Calculated results with some random noise added

compound, symmetry, system, theory, remark, result
Cu2O, Pn-3m, Zn on Cu's site next to interstitial H, approximate hybrid DFT (HSE06), -, binding energy (positive if they attract) (Fermi level at the valence band's top) -0.09 eV
tetragonal rutile O₂Sn, -, N-for-O substitution neighboring H at an interstitial site, approximate hybrid DFT (HSE06), -, binding energy (positive if they attract) (N_O(0) + H_i(+1) → N_O–H_i(+1)) 0.19 eV
alpha-BeO, -, B-for-Be substitution neighboring a F-for-O substitution, approximate hybrid DFT (HSE06), B_Be–F_O(-4) can rearrange into a lower defect; B_Be–F_O(-4) may not be converged; B_Be–F_O can rearrange into a lower defect, binding energy (positive if they attract) (B_Be(-3) + F_O(-1) → B_Be–F_O(-4)) 1.95 eV
α-quartz GeO2, P3121, N on O's site next to Y on Ge's site, approximate hybrid DFT (HSE06), N_O–Y_Ge can rearrange into a lower defect; the host may rearrange around N_O–Y_Ge(+1); Y_Ge can rearrange into a lower defect, binding energy (positive if they attract) (N_O(+1) + Y_Ge(0) → N_O–Y_Ge(+1)) 2.75 eV
zincblende CdTe, "F-43m, no. 216", Cd vacancy neighboring H at an interstitial site, approximate hybrid DFT (HSE06), -, binding energy (positive if they attract) (between neutral defects) 2.04 eV
zinc-blende GaAs, F-43m, N on As's site next to a vacancy of As, approximate hybrid DFT (HSE06), N_As–v_As can rearrange into a lower defect; v_As can rearrange into a lower defect, binding energy (positive if they attract) (N_As(0) + v_As(+3) → N_As–v_As(+3)) 0.31 eV
monoclinic ZrO2, P21/c, Al on Zr's site next to Ta on Zr's site, approximate hybrid DFT (HSE06), -, binding energy (positive if they attract) (Al_Zr(-1) + Ta_Zr(+1) → Al_Zr–Ta_Zr(0)) 0.29 eV
α-OSn, -, oxygen divacancy, approximate hybrid DFT (HSE06), -, binding energy (positive if they attract) (between neutral defects) 0.42 eV